## crystalline HfMoC2 on amorphous ZrO2 with 2 O/nm² between them
ML-r²SCAN results
remark: a learned potential made the glass
unrelaxed work of separation: 4.08 J/m²

## CaCo electrode on hafnium oxide, interfacial oxygen 4.5 nm⁻²
ML-r²SCAN results
remark: a learned potential made the glass
unrelaxed work of separation: 2.92 J/m²

## Pt₃La electrode on zirconia, interfacial oxygen 7 nm⁻²
ML-r²SCAN results
remark: a learned potential made the glass
unrelaxed work of separation: 3.32 J/m²

## Hf₃Sr electrode on hafnium silicate
ML-r²SCAN results
remark: a learned potential made the glass
unrelaxed work of separation: 2.35 J/m²

## largely disordered Al₃Cr electrode on hafnium silicate
ML-r²SCAN results
remark: a learned potential made the glass
unrelaxed work of separation: 1.25 J/m²

## IrNb electrode on alumina, interfacial oxygen 4.5 nm⁻²
ML-r²SCAN results
remark: a learned potential made the glass
unrelaxed work of separation: 2.88 J/m²

## Ta3W on amorphous SiO2
ML-r²SCAN results
remark: a learned potential made the glass
unrelaxed work of separation: 2.53 J/m²

## Au₃Hf electrode on hafnium oxide
ML-r²SCAN results
remark: a learned potential made the glass
unrelaxed work of separation: 2.27 J/m²

## crystalline Ca on amorphous Al2O3 with 2 O/nm² between them
ML-r²SCAN results
remark: a learned potential made the glass
unrelaxed work of separation: 2.99 J/m²

## largely disordered Ta₃Rh electrode on hafnium oxide, interfacial oxygen 2 nm⁻²
ML-r²SCAN results
remark: a learned potential made the glass
unrelaxed work of separation: 3.56 J/m²

## crystalline NbPd on amorphous ZrO2 with 4.5 O/nm² between them
ML-r²SCAN results
remark: a learned potential made the glass
unrelaxed work of separation: 3.43 J/m²

## crystalline AuRe electrode on hafnium oxide, interfacial oxygen 7 nm⁻²
ML-r²SCAN results
remark: a learned potential made the glass
unrelaxed work of separation: 2.46 J/m²

## Zr₃Sr electrode on alumina
ML-r²SCAN results
remark: a learned potential made the glass
unrelaxed work of separation: 2.52 J/m²

## Nb₃Ni electrode on alumina
ML-r²SCAN results
remark: a learned potential made the glass
unrelaxed work of separation: 2.57 J/m²

## SbTa electrode on hafnium oxide
ML-r²SCAN results
remark: a learned potential made the glass
unrelaxed work of separation: 0.36 J/m²

## crystalline Mo₃Ru electrode on alumina, interfacial oxygen 4.5 nm⁻²
ML-r²SCAN results
remark: a learned potential made the glass
unrelaxed work of separation: 2.11 J/m²